Y20Sn5Te10Se2S3 [C2]
functional: ML-r2SCAN+rVV10
crystal density: 5.9 g/cm³